Approximate values from a learned model (not first-principles results).

Calculations on amorphous Sb13Mg15Se46Te26 with ML-r2SCAN+rVV10 (remark: a learned potential made the glass) yield a Young modulus of 24 GPa.
Calculations on C on O's site in In2O3 in Ia-3 with ML-DD-RSH-CAM (remark: further charges may be stable) yield a trap level E_t − E_v (+1/0) of 3.3 eV.
Calculations on ZnSe/GaP0.8125Sb0.1875 on GaAs(001) with ML-HSE06+SOC (remark: this method failed a lab check) yield a valence band discontinuity ΔE_v (positive if higher in ZnSe) of -0.9 eV.
Calculations on a neutral Mg monovacancy in Ba2MgO6Te in #164 (magnesium chemical potential at its upper limit) with ML-r2SCAN yield a defect formation energy of 9.1 eV.
With ML-DD-r2SCANH with spin-orbit coupling, we obtain for Ag2O4PRb in #121 an estimated band-gap energy of 3.8 eV.
With ML-r2SCAN, we obtain for Zn2HgSe3O12 in Pna21 (remark: without LO-TO splitting) a highest phonon wavenumber at q = 0 (without LO–TO splitting) of 932 cm-1.
With ML-r2SCAN+rVV10, we obtain for a BaRaTe2(010) slab in #14 a surface energy σ of 0.4 J/m².
With ML-r2SCAN, we obtain for AgHf2O12P3 in #12 a direction-averaged coefficient of linear thermal expansion (CLTE) at 300 K of 3 ppm/K.
With ML-DD-RSH-CAM, we obtain for a S monovacancy in CsLaS4Si in #19 (remark: further charges may be stable) a trap level E_t − E_v (+1/0) of 2.3 eV.
With ML-r2SCAN, we obtain for a-Ti-La-Te (18 at.% La and 11 at.% Te, balance Ti) (remark: a learned potential made the glass) an energy of formation ΔE_f of -0.1 eV atom⁻¹.
Calculations on amorphous tin magnesium oxide (Sn0.92Mg0.08O1.92) with ML-r2SCAN (remark: a learned potential made the glass) yield a DC dielectric constant of 14.
Calculations on Ba2Bi2Cu2O8Se in #47 with ML-r2SCAN (remark: without LO-TO splitting) yield a highest phonon wavenumber at q = 0 (without LO–TO splitting) of 705 cm-1.